# Learned estimates of DFT results for known or invented materials (not simulated directly)

BaIrB2S6 (space group R-3) by ML-DFT (r2SCAN) → largest sphere-integrated spin magnetisation 0.3 μB
Fe5CuIr6 (space group Immm) by ML-DFT (r2SCAN) → largest sphere-integrated spin magnetisation 3.3 μB
Ca2CuIrO6 (space group C2/m) by ML-r²SCAN+U → largest sphere-integrated spin magnetisation 1.0 μB
Pt9Pd2Mn (space group P4/mmm) by ML-DFT (r2SCAN) → largest sphere-integrated spin magnetisation 4.1 μB
Mo2Co2KO10H3 (space group C2/m) by ML-r²SCAN+U → largest sphere-integrated spin magnetisation 2.6 μB
NpCu6O6 (space group R-3) by ML-DFT (r2SCAN) → largest sphere-integrated spin magnetisation 1.8 μB
FeInCrBr5F3 (space group P21) by ML-r²SCAN+U → largest sphere-integrated spin magnetisation 3.7 μB
Au8In2V (space group P-1) by ML-DFT (r2SCAN) → largest sphere-integrated spin magnetisation 2.4 μB
CoCa2LaO5 (space group I4/mcm) by ML-r²SCAN+U → largest sphere-integrated spin magnetisation 2.8 μB
Al3CuCa4 (space group Pmm2) by ML-DFT (r2SCAN) → largest sphere-integrated spin magnetisation 0.1 μB
GaRhPu (space group P-62m) by ML-DFT (r2SCAN) → largest sphere-integrated spin magnetisation 4.7 μB
Bi3Fe2O8 (space group C2/m) by ML-r²SCAN+U → largest sphere-integrated spin magnetisation 3.8 μB